Estimated by a model fitted to DFT

ML-hybrid DFT (HSE06) predicts that a Sr–Ba defect pair (Sr$_{\mathrm{Hf}}$–Ba$_{\mathrm{Hf}}$) in m-HfO$_2$ (remark: shallow levels aren't counted) has a transition level ε(0/−2) measured from the VBM of 1.55 eV.